Surrogate-model predictions

{"compound": "Hf0.5Zr0.5O2 in hafnia's polar orthorhombic form, with Hf and Zr in alternate (001) planes", "system": "B atom occupying a Zr site paired with a Sc_Hf substitution", "method": "ML-estimated HSE06", "complex binding energy, B_Zr(-2) + Sc_Hf(-1) → B_Zr–Sc_Hf(-3) [eV]": -0.12}
{"compound": "α-quartz SiO2", "system": "Zr on the Si site beside Cd substituting for Si", "method": "ML-HSE06", "pair binding energy at total charge 0 [eV]": 0.88}
{"compound": "bulk 2H-MoS2", "system": "nearest-neighbor pair of a P_S substitution and In replacing a Mo atom", "method": "surrogate HSE06", "neutral-state association energy [eV]": 0.36}
{"compound": "silicon", "system": "complex of B occupying one Si site and the Ga-on-Si substitution at nearest-neighbour separation", "method": "ML-predicted HSE06", "association energy for B_Si(-1) + Ga_Si(-1) + 2 h⁺ → B_Si–Ga_Si(0) [eV]": 0.2}
{"compound": "orthorhombic Si2N2O", "system": "C on N's site next to interstitial Be", "method": "estimated HSE06", "energy released by the reaction C_N(-1) + Be_i(+2) → C_N–Be_i(+1) [eV]": 3}
{"compound": "BAs", "space_group": "F-43m", "system": "Ru atom at an interstitial site in the 0 charge state, zinc-blende", "method": "ML-estimated r2SCAN", "long-range migration barrier [eV]": 1.72}
{"compound": "sphalerite-type CdTe", "system": "Ga at a Cd site next to an I_Te substitution", "method": "surrogate HSE06", "binding energy of the neutral pair [eV]": -0.13}
{"compound": "cubic diamond (C)", "system": "interstitial Fe atom immediately neighbouring O substituting for C", "method": "ML-predicted HSE06", "remark": "shallow levels aren't counted", "energy of the 0/-1 transition above the valence band top [eV]": 3.68}